ML-r2SCAN+rVV10 predicts that TeS5 in #5 has a mean electron mass of 0.7 electron masses. ML-DFT-r2SCAN predicts that KRaBiO4 in #107 has a mean electron mass of 0.5 electron masses. ML-r2SCAN+U predicts that TlNiMg3O8 in #1 has a mean electron mass of 6 electron masses. ML-DFT-r2SCAN predicts that CsBePO3F2 in P-42m has a mean electron mass of 0.5 electron masses. ML-r2SCAN+rVV10 predicts that Ba3Ca3Ge2Te4Se4 in #31 has a mean electron mass of 0.4 electron masses. ML-DFT-r2SCAN gives Nd2BeTl6Sn9O22 in #150 a mean electron mass of 0.7 electron masses. ML-DFT-r2SCAN gives Cs2LiGaF6 in #164 a mean electron mass of 0.5 electron masses. ML-r2SCAN+U gives UCr3NiO8 in P3 a mean electron mass of 18 electron masses. ML-r2SCAN+rVV10 predicts that RbAcHgSe3 in #63 has a mean electron mass of 0.26 electron masses. ML-r2SCAN+rVV10 predicts that Na2PuInSi2Br12 in #146 has a mean electron mass of 32 electron masses. ML-DFT-r2SCAN gives Cs4AlB3S8 in #62 a mean electron mass of 3 electron masses. ML-DFT-r2SCAN gives PbNb2O6 in #146 a mean electron mass of 4 electron masses.